Task: estimate the ML-r2SCAN+rVV10 result for melt-quenched amorphous zirconium aluminum tantalum oxynitride (Zr$_{0.48}$Al$_{0.43}$Ta$_{0.09}$O$_{1.4}$N$_{0.287}$) (remark: a learned potential made the glass).
Answer: Young's modulus 148 GPa

Task: estimate the ML-r2SCAN+rVV10 result for melt-quenched amorphous Hf$_{0.46}$La$_{0.44}$Bi$_{0.1}$O$_{1.73}$ (remark: a learned potential made the glass).
Answer: Young's modulus 97 GPa

Q: What does ML-r2SCAN+rVV10 give for melt-quenched amorphous Se$_{0.53}$Te$_{0.38}$As$_{0.09}$ (remark: a learned potential made the glass)?
A: The Young's modulus is 15.9 GPa.

Q: What does ML-r2SCAN+rVV10 give for melt-quenched amorphous Si$_{0.55}$Mg$_{0.33}$Al$_{0.12}$O$_{1.61}$ (remark: a learned potential made the glass)?
A: The Young's modulus is 90 GPa.

Q: What does ML-r2SCAN+rVV10 give for melt-quenched amorphous Se$_{0.71}$As$_{0.23}$Ge$_{0.06}$ (remark: a learned potential made the glass)?
A: The Young's modulus is 13.6 GPa.

Task: estimate the ML-r2SCAN+rVV10 result for melt-quenched amorphous Te$_{0.83}$Na$_{0.17}$O$_x$ (remark: a learned potential made the glass).
Answer: Young's modulus 41.8 GPa

Task: estimate the ML-r2SCAN+rVV10 result for melt-quenched amorphous Al$_{0.84}$Sr$_{0.13}$Nb$_{0.03}$O$_x$ (remark: a learned potential made the glass).
Answer: Young's modulus 125 GPa

Task: estimate the ML-r2SCAN+rVV10 result for melt-quenched amorphous Hf$_{0.27}$Zr$_{0.25}$Si$_{0.24}$Ti$_{0.24}$O$_x$ (remark: a learned potential made the glass).
Answer: Young's modulus 113 GPa

Q: What does ML-r2SCAN+rVV10 give for amorphous Sn18As6Te76 (remark: a learned potential made the glass)?
A: The Young's modulus is 22.0 GPa.

Q: What does ML-r2SCAN+rVV10 give for melt-quenched amorphous scandium zirconium oxynitride (Sc$_{0.65}$Zr$_{0.35}$O$_{1.039}$N$_{0.424}$) (remark: a learned potential made the glass)?
A: The Young's modulus is 147 GPa.

Task: estimate the ML-r2SCAN+rVV10 result for amorphous Al91Sn9 oxynitride with 27% N (remark: a learned potential made the glass).
Answer: Young's modulus 179 GPa

Task: estimate the ML-r2SCAN+rVV10 result for melt-quenched amorphous Si-N (15 at.% N, balance Si, 3.221 g/cm3) (remark: a learned potential made the glass).
Answer: Young's modulus 200 GPa

Task: estimate the ML-r2SCAN+rVV10 result for melt-quenched amorphous zirconium yttrium silicon oxynitride (Zr$_{0.69}$Y$_{0.24}$Si$_{0.07}$O$_{0.716}$N$_{0.776}$) (remark: a learned potential made the glass).
Answer: Young's modulus 137 GPa

Q: What does ML-r2SCAN+rVV10 give for melt-quenched amorphous hafnium lanthanum oxynitride (Hf$_{0.6}$La$_{0.4}$O$_{0.72}$N$_{0.72}$) (remark: a learned potential made the glass)?
A: The Young's modulus is 111 GPa.

Q: What does ML-r2SCAN+rVV10 give for amorphous Si45As22In33 (remark: a learned potential made the glass)?
A: The Young's modulus is 65 GPa.

Q: What does ML-r2SCAN+rVV10 give for melt-quenched amorphous Te$_{0.44}$Ga$_{0.37}$Sb$_{0.19}$ (remark: a learned potential made the glass)?
A: The Young's modulus is 34.8 GPa.